Surrogate-model predictions

| Crystal | Space group | Case | Functional | Reaction energy gain for Mn_Mo(0) + Zn_Mo(-2) → Mn_Mo–Zn_Mo(-2) [eV] |
|---|---|---|---|---|
| 2H-MoS2 | P63/mmc | Zn-on-Mo substitution paired with one Mn atom in place of a host Mo atom at nearest-neighbour distance | ML-predicted HSE06 | 0.64 |